Surrogate-model predictions

monoclinic HfO2 (P2_1/c, no. 14), (P_{O}–F_{i}) defect complex by estimated HSE06 -> association energy for neutral pair from neutral constituents (> 0 is attractive) 3.09 eV
4H-SiC (P63mc), S on C's site next to interstitial Cr by ML-predicted HSE06 -> association energy for (S_{C}–Cr_{i})^{2+} from S_{C}^{2+} + Cr_{i}^{0} (> 0 is attractive) 0.27 eV
zircon (ZrSiO4), (Al_{Si}–Li_{Zr}) defect complex by surrogate HSE06 -> association energy for Fermi level in the middle of the gap (> 0 is attractive) -1.02 eV
diamond cubic Si (Fd-3m), Li on Si's site next to interstitial Cu by estimated HSE06 -> association energy for (Li_{Si}–Cu_{i})^{0} from Li_{Si}^{-} + Cu_{i}^{+} (> 0 is attractive) 1.21 eV